Si2Pt2Al3Ge in Cm; ML-r2SCAN; resistivity times mean free path along best axis 16.2 ×10⁻¹⁶ Ω m²
Ti9Nb8Rh2W in R-3m; ML-r2SCAN; resistivity times mean free path along best axis 10.1 ×10⁻¹⁶ Ω m²
Bi4IrZn5 in No. 123; ML-r2SCAN; resistivity times mean free path along best axis 12.4 ×10⁻¹⁶ Ω m²
B6La2Ru in No. 55; ML-r2SCAN; resistivity times mean free path along best axis 49.9 ×10⁻¹⁶ Ω m²
MgNiGa in Pnma; ML-r2SCAN; resistivity times mean free path along best axis 8.8 ×10⁻¹⁶ Ω m²
CoMg2P2Ru in No. 72; ML-r2SCAN; resistivity times mean free path along best axis 18.0 ×10⁻¹⁶ Ω m²
Mn2ScB2 in Immm; ML-r2SCAN; resistivity times mean free path along best axis 13.1 ×10⁻¹⁶ Ω m²
SnTiZr2 in No. 123; ML-r2SCAN; resistivity times mean free path along best axis 17.9 ×10⁻¹⁶ Ω m²
Al2Ni9Sb in No. 123; ML-r2SCAN; resistivity times mean free path along best axis 22.8 ×10⁻¹⁶ Ω m²
In2Pt9Sc in No. 123; ML-r2SCAN; resistivity times mean free path along best axis 10.8 ×10⁻¹⁶ Ω m²
Ag3Ge2La3Rh in No. 189; ML-r2SCAN; resistivity times mean free path along best axis 18.4 ×10⁻¹⁶ Ω m²
Ru4Ti5Zn in No. 123; ML-r2SCAN; resistivity times mean free path along best axis 29.7 ×10⁻¹⁶ Ω m²